# Properties predicted by machine learning for known or invented materials

When AlScBaO4 in P212121 is calculated with ML-r²SCAN, quasi-harmonic to first order, the r2SCAN-calculated average linear thermal expansivity at T = 300 K is 9 ppm/°C.
We ran ML-r2SCAN on Nb3V8Sn in P3m1 and found that its E_form is 0.0 eV per atom.
When PtVGe(013) surface in Pnma is calculated with ML-PBEsol, the work function is 4.7 eV.
When Cr(110) in contact with Y2SiO5(001) is calculated with ML-r²SCAN+rVV10 with HSE06 band edges, the electron injection barrier is 2.6 eV.
When In0.15Ge0.48Te0.2Se0.17 glass is calculated with ML-r²SCAN+rVV10 (remark: a learned potential made the glass), the Young's modulus E is 42 GPa.
When TiSe2/single-layer ZrS2 is calculated with ML-r²SCAN+rVV10, the unrelaxed work of separation W_sep is 0.3 J m-2.
We ran ML-r2SCAN on a neutral vacancy on the Ge sublattice in Mn2CrGeN in P-4m2 (Ge-rich) and found that its E_f is 1.2 eV.
We ran ML-r²SCAN+rVV10 on Sb0.26Te0.18Se0.56 glass (remark: a learned potential made the glass) and found that its energy of formation is -0.1 eV per atom.
We ran ML-r²SCAN+rVV10 on SnZrTe3 in C2/m and found that its K0 is 24 GPa.
When the BaTiO3/Ba0.5Pb0.5ZrO3 heterojunction grown on LaSc0.5In0.5O3(001) is calculated with an ML model of a dielectric-dependent hybrid+SOC (remark: this method failed a lab check), the hole barrier from the first layer into the second layer is -0.3 eV.
We ran ML-r²SCANh on Sr2MnZrS5 in Pnma and found that its total (electronic + ionic) dielectric constant is 19.
We ran ML-r²SCAN+rVV10 on Immm Rb2PtS2(001) on Fm-3m BaS(100) (remark: this method failed a lab check) and found that its separation work is 0.3 J m-2.